Task: estimate the ML-r2SCAN and r2SCAN+rVV10 result for Cs3 H9 Rh2 (space group P63/mmc, hexagonal).
Answer: total (electronic + ionic) dielectric constant 6.5

Task: estimate the ML-HSEsol result for Br6 Cs2 S1 (space group I4/m, tetragonal).
Answer: total (electronic + ionic) dielectric constant 8